Estimated by a model fitted to DFT

Crystal; Functional; Remark; Work of separation [J/m²]
V-terminated V3Si (001) (A15 type)/Rh (001) interface; ML-r²SCAN+rVV10; this method has passed no lab check, and failed one on pairs that react; 5.82
V(110) on B-ended MoB2(0001) (rhombohedral MoB2 structure); ML-r²SCAN+rVV10; this method has passed no lab check, and failed one on pairs that react; 6.09
Si3N4 (10−10) (β-silicon nitride structure)/Ag (001) interface; ML-r²SCAN+rVV10; this method failed its lab check; 0.87
film of NiMnSb (111) (F-43m) on ZrTe3 (10-1) (P21/m); ML-r²SCAN+rVV10; -; 1.92
film of Al (100) (Fm-3m) on TaS2 (0001) (P63/mmc); ML-r²SCAN+rVV10; -; 1.25
film of RuAl (110) (Pm-3m) on FeAl3Si2 (001) (Pbcn); ML-r²SCAN+rVV10; -; 4.02
Pbcn W2C(111) on I41/a CaMoO4(101); ML-r²SCAN+rVV10; this method failed a lab check: work of separation; 1.58
film of FeRh (110) (Pm-3m) on GaF3 (01-12) (R-3c); ML-r²SCAN+rVV10; this method failed a lab check: work of separation; 0.85
Pnnm PtGe2(101) on Cmcm BaZnOS(010); ML-r²SCAN+rVV10; this method failed a lab check: work of separation; 0.63
P6/mmm ScB2(10-11) on P63/mmc Ti(10-10); ML-r²SCAN+rVV10; -; 3.87
Fd-3m Mg2GeO4(111) on P63/mmc Al5C3N(0001); ML-r²SCAN+rVV10; -; 1.81
film of Ti2InN (0001) (P63/mmc) on AlGaAs2 (100) (P-4m2) [zincblende (110)]; ML-r²SCAN+rVV10; this method failed a lab check: work of separation; 2.96
film of MgAu (110) (Pm-3m) on Si (100) (Fd-3m); ML-r²SCAN+rVV10; this method failed a lab check: work of separation; 1.96
film of Ti2C (100) (Fd-3m) on LiZn (100) (Fd-3m); ML-r²SCAN+rVV10; -; 2.61
V-terminated V3Si (111) (A15 type)/Li (110) interface; ML-r²SCAN+rVV10; this method has passed no lab check, and failed one on pairs that react; 2.14
film of Co2FeSi (100) (Fm-3m) on LaYO3 (100) (Pnma); ML-r²SCAN+rVV10; this method failed a lab check: work of separation; 1.87